Rough figures, taken from calculations and perturbed at random

approximate HSE06 run on monoclinic HfO2, C on O's site next to Mg on Hf's site finished: neutral-state association energy = 5.43 eV